Surrogate-model predictions

Formula  Functional  Remark  Work of separation [J m⁻²]
film of Nb(110) on TaB(101) (CrB structure)  estimated r²SCAN+rVV10  this method has passed no lab check, and failed one on pairs that react  4.57
Hf<sub>3</sub>Te<sub>2</sub>(001) (I4/mmm)/CaAg(001) (Cmcm) stack  estimated r²SCAN+rVV10  -  0.96
SiO<sub>2</sub>(10-11) (P3<sub>2</sub>21)/BaMg<sub>2</sub>Bi<sub>2</sub>(0001) (P-3m1) stack  estimated r²SCAN+rVV10  -  1.91
P-3m1 Ta2C(01-11) on P21/c Co2Al9(101)  estimated r²SCAN+rVV10  -  3.58
Ti<sub>2</sub>AlN(0001) (P6<sub>3</sub>/mmc)/ZrSi<sub>2</sub>(001) (Cmcm) stack  estimated r²SCAN+rVV10  -  3.82
I41/amd Mo2N(001) on P3121 BaZnO2(10-12)  estimated r²SCAN+rVV10  this method failed a lab check: work of separation  1.82
AlNbO<sub>4</sub>(001) (C2/m)/AlInN<sub>2</sub>(110) (Pmc2<sub>1</sub>) [wurtzite (10-10)] stack  estimated r²SCAN+rVV10  -  1.67
CuI(100) (F-43m)/RuP<sub>2</sub>(101) (Pnnm) stack  estimated r²SCAN+rVV10  -  0.93
Ti<sub>6</sub>O(0001) (P-31c)/Ni(111) (Fm-3m) stack  estimated r²SCAN+rVV10  -  5.47
film of Y(0001) on PbO(001) (litharge structure)  estimated r²SCAN+rVV10  this method failed a lab check: a work of adhesion's change between two substrates  0.73
SrHg(110) (Pm-3m)/Cu<sub>2</sub>S(100) (P4<sub>3</sub>2<sub>1</sub>2) stack  estimated r²SCAN+rVV10  this method failed a lab check: work of separation  1.88
Im-3m Na(110) on Fd-3m LaRu2(100)  estimated r²SCAN+rVV10  -  1.26
GaN(11-20) (P6<sub>3</sub>mc)/Ba<sub>3</sub>GeO(010) (Pnma) stack  estimated r²SCAN+rVV10  -  1.13
KCl(110) (Fm-3m)/RbHoO<sub>2</sub>(10-14) (R-3m) stack  estimated r²SCAN+rVV10  -  0.38
Te<sub>2</sub>O<sub>5</sub>(001) (P2<sub>1</sub>)/SrTiO<sub>3</sub>(100) (Pm-3m) stack  estimated r²SCAN+rVV10  -  0.64
film of Bi(0001) on ZnF<sub>2</sub>(100) (rutile structure)  estimated r²SCAN+rVV10  this method has passed no lab check, and failed one on pairs that react  0.28
C2/m Al2O3(100) on I-42d MgGeP2(001)  estimated r²SCAN+rVV10  -  0.49
Fd-3m LuIr2(100) on Im-3m Nb(100)  estimated r²SCAN+rVV10  -  5.21
I4/mmm NbPd3(112) on Pnma SrCaGe(001)  estimated r²SCAN+rVV10  this method failed a lab check: work of separation  2.05
NiGe(001) (Pnma)/CdUO<sub>4</sub>(010) (Cmmm) stack  estimated r²SCAN+rVV10  this method failed a lab check: work of separation  0.88
Pnma TcP3(100) on Fddd BaAu2P4(001)  estimated r²SCAN+rVV10  -  1.54
P42/mnm TaO2(100) on P43212 ZnP2(001)  estimated r²SCAN+rVV10  this method failed a lab check: work of separation  0.84
W(110) (Pm-3n)/PbS(100) (Fm-3m) stack  estimated r²SCAN+rVV10  this method failed a lab check: work of separation  2.72
Pm-3m TbHg(100) on P63/mcm Zr5Si3(10-10)  estimated r²SCAN+rVV10  -  2.98
Bi<sub>2</sub>Al<sub>4</sub>O<sub>9</sub>(010) (Pbam)/Bi<sub>2</sub>In<sub>4</sub>S<sub>9</sub>(001) (P2<sub>1</sub>/m) stack  estimated r²SCAN+rVV10  -  0.4
Ba<sub>2</sub>Nb<sub>5</sub>O<sub>9</sub>(001) (P4/mmm)/InN(11-20) (P6<sub>3</sub>mc) stack  estimated r²SCAN+rVV10  this method failed a lab check: work of separation  2.02
Ti<sub>5</sub>Si<sub>3</sub>(10-11) (P6<sub>3</sub>/mcm)/Ta(110) (Im-3m) stack  estimated r²SCAN+rVV10  -  4.22
TiAl<sub>3</sub>(001) (I4/mmm)/V(110) (Im-3m) stack  estimated r²SCAN+rVV10  -  4.04
KZnF<sub>3</sub>(100) (Pm-3m)/Ba<sub>2</sub>PbO<sub>4</sub>(001) (I4/mmm) stack  estimated r²SCAN+rVV10  -  0.91
Ti<sub>2</sub>O(01-11) (P-3m1)/PdGe(011) (Pnma) stack  estimated r²SCAN+rVV10  -  2.55
MoSe<sub>2</sub>(0001) (P6<sub>3</sub>/mmc)/BaF<sub>2</sub>(110) (Fm-3m) stack  estimated r²SCAN+rVV10  -  0.26
V<sub>3</sub>B<sub>2</sub>(110) (P4/mbm)/Cs<sub>2</sub>HgO<sub>2</sub>(001) (I4/mmm) stack  estimated r²SCAN+rVV10  this method failed a lab check: work of separation  0.59